Surrogate-model predictions

ZrN in Fm-3m, niobium hopping via vacancies, rock-salt, on N's site, paired with a vacancy of N by surrogate r2SCAN -> kinetic barrier to long-range diffusion 3.95 eV
SrTiO3 in I4/mcm, interstitial As atom [+3], tetragonal by ML-estimated r2SCAN -> energy barrier for diffusion (excluding formation) 1.16 eV
AlAs in F-43m, -4 state of the Ba_Al–V_Al complex, zinc-blende by estimated HSE06 -> migration barrier 2.38 eV
MgO, Cl interstitial, q = +3, rock-salt by surrogate HSE06 -> diffusion barrier 1.82 eV
Cu2O in Pn-3m, Zr on interstitial sites [+2], cuprite by surrogate HSE06 -> migration barrier 0.7 eV
fcc Rh, Zr on Rh moving with a neighbouring V_Rh by ML-r2SCAN -> migration barrier 1.88 eV
rutile SnO2, S(O) diffusing via V(O) in charge state 0 by ML-estimated r2SCAN -> migration barrier 2.91 eV
ZrO2 in P42/nmc, S migration by the vacancy mechanism, tetragonal, on O's site, paired with a vacancy of O, charge +2 by ML-predicted r2SCAN -> migration energy 1.58 eV
ZrSiO4, La_int in charge state +3, zircon-type by ML-predicted r2SCAN -> kinetic barrier to long-range diffusion 1.32 eV
La2O3 in P-3m1, Co migration by the interstitial mechanism, hexagonal, charge +2 by ML-estimated r2SCAN -> energy barrier for diffusion (excluding formation) 0.94 eV
zinc-blende InP, Nb on In moving with a neighbouring V_In [-2] by ML-r2SCAN -> migration energy 1.8 eV
ZnTe, Zr_int in the +1 charge state, zinc-blende by ML-predicted r2SCAN -> migration barrier 1.59 eV
SiC in F-43m, Hf_Si with a neighbouring V_Si in charge state -1, 3C by estimated r2SCAN -> activation energy for migration 3.85 eV
GaP in F-43m, Si_Ga + V_Ga complex in the -2 charge state, zinc-blende by surrogate HSE06 -> activation energy for migration 2.68 eV
WS2, Nb(i) [+1], bulk 2H by estimated r2SCAN -> activation energy for migration 1.42 eV
In2O3, 0 state of mobile interstitial Pt, bixbyite by ML-estimated r2SCAN -> diffusion barrier 1.31 eV